Estimates, from a fitted model

Columns: ML-estimated volume per atom [Å³]; ML-estimated melting temperature [K]; ML-estimated highest zone-centre phonon frequency [cm^-1]; ML-estimated hardness [GPa]
NaCN4Cl3O2 = 18.46, 345, 2317, 0.72
SbSe = 27.4, 886, 199, 1.07
ZnV2Pb2O8 = 14.49, 1190, 936, 3.77
MgPb2 = 27.4, 621, 148, 0.53
Rb2TeC2 = 30.0, 911, 1515, 1.52
TbH4Cl3O11 = 12.48, 491, 2115, 1.32
Na4Mn3P4H18O24 = 9.59, 729, 3011, 1.80
TlIn9Mn2 = 23.7, 661, 179, 1.28
Rb3GdAs2O8 = 17.38, 1452, 880, 2.50
Si9H4SeSN2 = 17.69, 855, 1832, 3.69
KLi2ICl2 [P21/m, #11] = 26.2, 769, 306, 0.313
NaMg4P3 = 21.5, 1487, 355, 3.80
La2Ti2Se7 = 23.9, 1483, 279, 2.35
TmCs2 = 71.2, 527, 131, 0.352
S3Pt = 19.19, 1034, 421, 3.23
Na3Cu3P2 = 18.60, 1030, 348, 2.48
CaGeSnO5 = 12.71, 1807, 859, 6.1
Eu3Y2Ga3O12 = 13.53, 2039, 728, 10.2
YbV [Pm-3m] = 22.5, 1199, 185, 1.39
GaB3O6 [C2, #5] = 9.52, 1069, 1495, 11.5
Ba2InBiO5 = 17.60, 1611, 626, 4.44
Mn4GeP3AsH12O22 = 9.94, 884, 2550, 2.67
YCrS4 = 19.83, 1446, 451, 4.10
Ca2Mn2CuAs2O2 = 15.88, 1492, 460, 4.83